Learned estimates of DFT results for possibly hypothetical materials

ML-r2SCAN+rVV10 predicts that Br1 La1 Te1 (P21, monoclinic) has a CBM effective mass of 0.9 m0.

ML-r²SCAN predicts that Ag2 In1 La6 O13 Sc1 (P-3m1, trigonal) has a CBM effective mass of 0.8 m0.